According to ML-HSE, Ca₂PbTe₃ [#139] has an estimated band-gap energy of 1.78 eV.
According to ML-r²SCAN, dilute-limit W incorporation in fcc Co has an enthalpy of solution from the pure element of 0.47 eV.
At the ML-r²SCAN level, the (012) face of FeVRh₂ [#11] shows a workfunction of 4.65 eV.
According to ML-GGA-PBEsol, Ni₂BeY₂ [#164] has an estimated band-gap energy of 0.00 eV.
At the ML-r²SCAN level, Nb₃Co₇As₄ [#221] shows a plasma energy of 2.47 eV.
At the ML-r²SCAN level, ErTi6Be3S4N6 [Amm2] shows a shear elastic modulus of 119 GPa.
According to ML-r2SCAN+rVV10, TiN(001)/orthorhombic perovskite-type CaSnO₃(001) (remark: this method failed a lab check) has a work of separation (WoS) of 2.09 J/m².
At the ML-r²SCAN level, a neutral P vacancy in Mn₁₀Si₉BP₂₀ [#82] (P-rich limit) shows a formation energy of 1.97 eV.